These calculated values have been blurred a little, so none is exact

1. α-alumina [R-3c], Al-site Si (Si(Al)): approximate DFT-HSE06 (remark: some electrons of Si_Al(-2) may be the host's own; some electrons of Si_Al(-3) may be the host's own) E_CBM - E(2-/3-) 0.62 eV
2. beta-silicon nitride, Al-C pair (Al(Si)–C(N)): approximate DFT-HSE06 E(+/0) - E_VBM 0.28 eV
3. HfSiO4 [I41/amd], Al on Si's site next to N on O's site: approximate DFT-HSE06 (remark: Al_Si–N_O(+6) has rearranged away from the named sites; Al_Si–N_O(+6) may not be converged; N_O(+5) may not be converged; the host may rearrange around N_O(+5)) association energy (EF at the VBM, energy cost of separating the pair) 3.97 eV
4. 4H-silicon carbide, C-site B next to Si-site vanadium: approximate DFT-HSE06 E_CBM - E(0/-) 0.87 eV
5. zinc-blende GaAs [F-43m], Si on Ga's site next to Sn on Ga's site: approximate DFT-HSE06 (remark: at or just beyond a band edge in HSE06) E_CBM - E(2+/+) -0.39 eV
6. monoclinic hafnium oxide, S-Zr pair (S(O)–Zr(Hf)): approximate DFT-HSE06 (remark: S_O–Zr_Hf(+6) has rearranged away from the named sites; S_O–Zr_Hf(+6) may not be converged) E_CBM - E(6+/4+) 4.41 eV
7. YF3 [Pnma], Co migration by the interstitial mechanism, orthorhombic, charge 0, unpaired electrons: 1: approximate DFT-r2SCAN migration barrier Em in the [0 1 0] direction 0.47 eV
8. alpha-quartz silica [P3221], Hf-O pair (Hf(Si)–O(i)): approximate DFT-HSE06 (remark: Hf_Si–O_i(+1) is lower with its parts further apart) E_CBM - E(2+/+) 5.97 eV
9. beta-Ga2O3 [C2/m], In on Ga's site next to interstitial O: approximate DFT-HSE06 association energy (neutral defects, energy cost of separating the pair) -0.21 eV
10. wurtzite aluminum nitride [P63mc], Ge-Si pair (Ge(Al)–Si(Al)): approximate DFT-HSE06 E(0/2-) - E_VBM 5.02 eV
11. diamond cubic Si [Fd-3m], Sb on Si's site next to interstitial Si: approximate DFT-HSE06 association energy ((Sb(Si)–Si(i))••• formed from Sb(Si)• + Si(i)••, energy cost of separating the pair) -0.78 eV
12. cubic diamond (carbon), Al-Be pair (Al(C)–Be(C)): approximate DFT-HSE06 association energy (neutral defects, energy cost of separating the pair) 5.29 eV
13. wurtzite gallium nitride, O-N pair (O(N)–N(i)): approximate DFT-HSE06 (remark: O_N–N_i(-2) has rearranged away from the named sites) association energy (EF at the CBM, energy cost of separating the pair) 2.08 eV
14. LiTaO3 [R3c], Ca migration by the interstitial mechanism, rhombohedral, charge +2: approximate DFT-r2SCAN (remark: In r2SCAN the search met a form with two or more host atoms on other elements' sites, 3.2 eV under the path's top) energy barrier for three-dimensional migration 4.72 eV
15. monoclinic ZrO2 [P21/c], interstitial F next to interstitial H: approximate DFT-HSE06 (remark: F_i–H_i can rearrange into a lower defect; the host may rearrange around F_i(0); F_i can rearrange into a lower defect) association energy ((F(i)–H(i))• formed from F(i)× + H(i)•, energy cost of separating the pair) 0.14 eV
16. 2H-tungsten disulfide [P63/mmc], Cl-H pair (Cl(S)–H(i)): approximate DFT-HSE06 association energy ((Cl(S)–H(i))′ formed from Cl(S)× + H(i)′, energy cost of separating the pair) 1.26 eV
17. diamond-cubic germanium, Al-Ga pair (Al(Ge)–Ga(Ge)): approximate DFT-HSE06 association energy ((Al(Ge)–Ga(Ge))′′ formed from Al(Ge)′ + Ga(Ge)′, energy cost of separating the pair) -0.73 eV
18. HfZrO4 [Pc], F on O's site next to interstitial O, an ordered alloy: approximate DFT-HSE06 (remark: F_O–O_i(-1) has rearranged away from the named sites) association energy ((F(O)–O(i))′ formed from F(O)• + O(i)′′, energy cost of separating the pair) 1.02 eV
19. 2H-tungsten diselenide, Cl-H pair (Cl(Se)–H(i)): approximate DFT-HSE06 E(+/0) - E_VBM 0.62 eV
20. ordered crystalline IGZO [P2/m], Cr(i) diffusion, charge state +3, unpaired electrons: 3: approximate DFT-r2SCAN (remark: r2SCAN's barrier changed by +0.41 eV from the smaller supercell to the larger, so it may not be converged in the cell's size) migration barrier Em in the [0 1 0] direction 1.28 eV
21. zircon (ZrSiO4), vacancy-H pair (V(Si)–H(i)): approximate DFT-HSE06 (remark: the host may rearrange around v_Si–H_i(+1); the host may rearrange around v_Si–H_i(0)) E_CBM - E(+/0) 4.11 eV
22. rutile SnO2 [P42/mnm], F on O's site next to N on O's site: approximate DFT-HSE06 (remark: F_O–N_O(+6) can rearrange into a lower defect; F_O–N_O(+6) may not be converged; the host may rearrange around F_O–N_O(+6); N_O(+5) can rearrange into a lower defect; N_O(+5) may not be converged; the host may rearrange around N_O(+5)) association energy ((F(O)–N(O))•••••• formed from F(O)• + N(O)•••••, energy cost of separating the pair) -1.18 eV
23. h-boron nitride [P63/mmc], N-O pair (N(B)–O(N)): approximate DFT-HSE06 association energy ((N(B)–O(N))• formed from N(B)× + O(N)•, energy cost of separating the pair) 0.48 eV
24. zinc-blende ZnS, Cl-vacancy pair (Cl(S)–V(S)): approximate DFT-HSE06 E(3+/+) - E_VBM 0.82 eV